A machine-learned model estimated all of the following values to approximate the stated functional; they are not calculations or measurements. Some random noise has been added.

For the work of separation of the Cd(0001)/B-terminated HfB2(0001) (aluminium diboride structure) boundary decorated with B at 0.31 monolayer coverage (remark: this method has passed no lab check, and failed one on pairs that react), ML-predicted r²SCAN+rVV10 yields 1.3 J/m^2.
This section concerns a vacancy of Si next to In on Si's site in beta-Si3N4 (P63/m), whose pair binding energy (neutral pair from neutral constituents, energy cost of separating the pair) in ML-predicted HSE06 hybrid DFT is 2.71 eV.
Based on ML-predicted r2SCAN meta-GGA, the best-site segregation energy for Hf at an interstitial site at the interface of SiGe(001) with an overlayer of IrSi (remark: an idealized interface) is estimated at -2.4 eV.
Turning to Bi on F's site next to interstitial B in CaF2 (Fm-3m), the ML-predicted HSE06 hybrid DFT binding energy E$_{b}$ (> 0 is attractive) for neutral defects amounts to 5.6 eV.
Property: dopant segregation energy (positive if the dopant prefers the semiconductor interior to every interface site); system: B on the Ge sublattice at the ZrGe2/Ge(110) interface (remark: an idealized interface); ML-predicted r2SCAN meta-GGA value: 0.0 eV.
Going by ML-predicted HSE06 hybrid DFT, the binding energy of the complex (positive means attraction) for neutral defects for the Zr–Pt complex (Zr_i–Pt_i) in tetragonal tin(II) oxide should be 1.7 eV.
ML-predicted HSE06 hybrid DFT predicts the pair binding energy for neutral pair from neutral constituents (positive means attraction) for a Mg substitutional on Zr adjacent to Ag in an interstitial position in baddeleyite (ZrO2) to be 5.3 eV.
[ML-predicted r2SCAN meta-GGA] The work of separation after relaxation for Sn(100)/Al2O3(100) (β-gallia structure) with 0.90 ML of H between film and substrate (remark: not checked against measurements) is 0.01 J/m^2.
The ML-predicted r²SCAN+rVV10 value of the work of separation (relaxed, with the impurity staying on whichever surface gives the lower energy) for a layer of Al(111) on a substrate of HfO2(001) (tetragonal zirconia structure) with B at 2/3 monolayer coverage sandwiched between them (remark: this method failed a lab check: a work of adhesion's change between two substrates) is 1.4 J/m^2.
Question: For interstitial Au neighboring interstitial S (Au_{i}–S_{i}) in zinc blende Si0.5Ge0.5 (ordered alloy phase), what is the binding energy of the complex (energy released on pairing) for neutral defects in ML-predicted HSE06 hybrid DFT? Answer: about 1.25 eV.
